| compound | symmetry | method | maximum Drude plasma frequency [eV] |
|---|---|---|---|
| ScZr2Fe9 | R-3m, no. 166 | ML-r2SCAN meta-GGA | 3.2 |
| NbZrSb | P4/nmm, no. 129 | ML-r²SCAN+rVV10 | 3.8 |